Surrogate-model predictions for possibly hypothetical materials (not simulated directly):

## fcc Au(110)/orthorhombic SrZnO₂(001) interface
ML-r2SCAN+rVV10 with HSE06 band edges results
remark: this method failed a lab check
Φ_Bn: 1.45 eV

## cubic TaC(100)/cubic RbGeI₃(100) interface, lattice match 3
ML-r2SCAN+rVV10 with HSE06 band edges results
remark: this method failed a lab check
Φ_Bn: 0.22 eV

## Fm-3m ThSe(100) on Fm-3m LiCl(100)
ML-r2SCAN+rVV10 with HSE06 band edges results
remark: this method failed a lab check
Φ_Bn: 2.27 eV

## hexagonal YCu₅(0001)/trigonal HfS₂(0001) interface
ML-r2SCAN+rVV10 with HSE06 band edges results
remark: this method failed a lab check
Φ_Bn: 0.20 eV

## body-centered tetragonal In(101)/orthorhombic BaSiN₂(010) interface
ML-r2SCAN+rVV10 with HSE06 band edges results
remark: this method failed a lab check
Φ_Bn: 3.22 eV

## tetragonal TiAlN₂(001) [rock salt (100)]/tetragonal BaS₃(001) interface
ML-r2SCAN+rVV10 with HSE06 band edges results
remark: this method failed a lab check
Φ_Bn: 0.67 eV

## α-Pt₂Si(112)/orthorhombic PtF₄(110) interface
ML-r2SCAN+rVV10 with HSE06 band edges results
remark: this method failed a lab check
Φ_Bn: 1.34 eV

## NiAs-type RhTe(10-10)/rhombohedral LaCuO₂(01-12) interface
ML-r2SCAN+rVV10 with HSE06 band edges results
remark: this method failed a lab check
Φ_Bn: 2.59 eV

## oP₁₀-CrB₄(100)/cubic CaS(100) interface, lattice match 2
ML-r2SCAN+rVV10 with HSE06 band edges results
remark: this method failed a lab check
Φ_Bn: 0.73 eV

## Fm-3m TaC(100) on I4/mmm Pr2O2Te(101)
ML-r2SCAN+rVV10 with HSE06 band edges results
remark: this method failed a lab check; 4f levels left out
Φ_Bn: 1.37 eV

## TiSi₂(111) [Fddd]/palmierite-type Ba₃P₂O₈(0001) interface
ML-r2SCAN+rVV10 with HSE06 band edges results
remark: this method failed a lab check
Φ_Bn: 4.68 eV

## fcc Pt(111)/orthorhombic PbZrO₃(011) interface
ML-r2SCAN+rVV10 with HSE06 band edges results
remark: this method failed a lab check
Φ_Bn: 2.05 eV

## tetragonal Ta₂Ni(110)/tetragonal MgSiAs₂(100) interface
ML-r2SCAN+rVV10 with HSE06 band edges results
remark: this method failed a lab check
Φ_Bn: 0.82 eV

## Pm-3m MgAg(100) on P63/mmc BN(0001)
ML-r2SCAN+rVV10 with HSE06 band edges results
remark: this method failed a lab check
Φ_Bn: 1.81 eV

## hexagonal Zr(0001)/cubic K₂PtCl₆(111) interface
ML-r2SCAN+rVV10 with HSE06 band edges results
remark: this method failed a lab check
Φ_Bn: 0.41 eV

## tetragonal MnAl(001)/cubic PbSe(100) interface
ML-r2SCAN+rVV10 with HSE06 band edges results
remark: this method failed a lab check
Φ_Bn: -0.21 eV

## hexagonal Mo₂GaC(0001)/orthorhombic BaSiO₃(001) interface
ML-r2SCAN+rVV10 with HSE06 band edges results
remark: this method failed a lab check
Φ_Bn: 1.55 eV

## tetragonal TiAl₃(001)/rhombohedral RbErS₂(10-14) interface
ML-r2SCAN+rVV10 with HSE06 band edges results
remark: this method failed a lab check; 4f levels left out
Φ_Bn: 0.59 eV

## δ-NbN(100)/orthorhombic antiperovskite Ba₃GeO(010) interface
ML-r2SCAN+rVV10 with HSE06 band edges results
remark: this method failed a lab check
Φ_Bn: 0.56 eV

## rhombohedral LiPb(01-12)/β-PbF₂(111) interface, lattice match 2
ML-r2SCAN+rVV10 with HSE06 band edges results
remark: this method failed a lab check
Φ_Bn: 1.16 eV

## hexagonal Be(0001)/rhombohedral MgCN₂(01-12) interface
ML-r2SCAN+rVV10 with HSE06 band edges results
remark: this method failed a lab check
Φ_Bn: 2.74 eV

## D0a TaNi₃(010)/tetragonal SrTiN₂(001) interface
ML-r2SCAN+rVV10 with HSE06 band edges results
remark: this method failed a lab check
Φ_Bn: 0.05 eV

## bcc Mo(110)/tetragonal InGaSb₂(112) [zincblende (110)] interface
ML-r2SCAN+rVV10 with HSE06 band edges results
remark: this method failed a lab check
Φ_Bn: -0.15 eV

## α-Ti₃AlC₂(0001)/tetragonal BaMoO₄(112) interface, lattice match 2
ML-r2SCAN+rVV10 with HSE06 band edges results
remark: this method failed a lab check
Φ_Bn: 0.58 eV

## fluorite-type NiSi₂(111)/cubic GaAs(110) interface
ML-r2SCAN+rVV10 with HSE06 band edges results
remark: this method failed a lab check
Φ_Bn: 0.72 eV

## cubic Ca(111)/cubic SrZrO₃(100) interface
ML-r2SCAN+rVV10 with HSE06 band edges results
remark: this method failed a lab check
Φ_Bn: 0.23 eV

## hexagonal MnSb(10-10)/orthorhombic Si₂N₂O(100) interface
ML-r2SCAN+rVV10 with HSE06 band edges results
remark: this method failed a lab check
Φ_Bn: 3.72 eV

## hexagonal Hf(0001)/monoclinic BiScO₃(010) interface
ML-r2SCAN+rVV10 with HSE06 band edges results
remark: this method failed a lab check
Φ_Bn: 0.68 eV

## orthorhombic NiSi(001)/cubic Li₂Se(110) interface
ML-r2SCAN+rVV10 with HSE06 band edges results
remark: this method failed a lab check
Φ_Bn: 1.50 eV

## R-3m SrSn2As2(0001) on P63/mmc GaSe(0001)
ML-r2SCAN+rVV10 with HSE06 band edges results
remark: this method failed a lab check
Φ_Bn: 0.24 eV

## fluorite-type NiSi₂(110)/trigonal SiO₂(10-10) interface
ML-r2SCAN+rVV10 with HSE06 band edges results
remark: this method failed a lab check
Φ_Bn: 3.57 eV

## rutile IrO₂(110)/rhombohedral CaPdF₆(01-12) interface
ML-r2SCAN+rVV10 with HSE06 band edges results
remark: this method failed a lab check
Φ_Bn: 0.84 eV